Sr6MgIn [I4/mmm, #139] by ML-DFT (r2SCAN) -> plasma frequency 2.74 eV
Y2Ti3In2O2 [P-3, #147] by ML-DFT (r2SCAN) -> plasma frequency 1.65 eV
MnFeSi [P63/mmc, #194] by ML-DFT (r2SCAN) -> plasma frequency 4.44 eV
Y2MgZn6 [P-3m1, #164] by ML-DFT (r2SCAN) -> plasma frequency 4.75 eV
SrBiRuPt [R-3m, #166] by ML-DFT (r2SCAN) -> plasma frequency 3.22 eV
Ba7Al3N2 [P2/m] by ML-r2SCAN, from the Fermi surface -> mean plasma frequency 1.73 eV
Y2MnGa3 [P63/mmc, #194] by ML-DFT (r2SCAN) -> plasma frequency 2.56 eV
Sr3La3Zn6Ga2 [Pmm2, #25] by ML-DFT (r2SCAN) -> plasma frequency 2.42 eV
Zn5Co8Ir15Pt16 [C2/m, #12] by ML-DFT (r2SCAN) -> plasma frequency 2.99 eV
MnGaB [Imma, #74] by ML-DFT (r2SCAN) -> plasma frequency 2.91 eV
Ca5Cu2Ga [I4/mcm] by ML-r2SCAN+rVV10 -> plasma frequency 2.57 eV
WRh2 [Cmcm, #63] by ML-r2SCAN, from the Fermi surface -> mean plasma frequency 4.65 eV
NiZnSn [F-43m, #216] by ML-r2SCAN+rVV10, from the Fermi surface -> mean plasma frequency 7.96 eV
GaMo3Te3 [P63/m, #176] by ML-r2SCAN+rVV10 -> plasma frequency 1.56 eV
La5Pt [Pnma, #62] by ML-DFT (r2SCAN) -> plasma frequency 2.04 eV
CeNi5Sn [P63/mmc, #194] by ML-DFT (r2SCAN) -> plasma frequency 2.24 eV
PuO2 [P4/nmm] by ML-r2SCAN+rVV10 -> plasma frequency 1.38 eV
Ag6Ru5Ge [Cmmm, #65] by ML-DFT (r2SCAN) -> plasma frequency 3.89 eV
Sc10C3Sb4 [I4/mmm, #139] by ML-DFT (r2SCAN) -> plasma frequency 2.87 eV
In9IrPt4Rh2 [Ima2, #46] by ML-DFT (r2SCAN) -> plasma frequency 4.26 eV
Hf5Mn5Fe12Pd8 [Amm2, #38] by ML-DFT (r2SCAN) -> plasma frequency 2.59 eV
Ni12ZnIn3 [P4/mmm, #123] by ML-DFT (r2SCAN) -> plasma frequency 3.91 eV
Ti2SiN3 [P-4m2, #115] by ML-DFT (r2SCAN) -> plasma frequency 4.99 eV
Mg2Cu4Au3 [P321] by ML-DFT (r2SCAN) -> plasma frequency 6.58 eV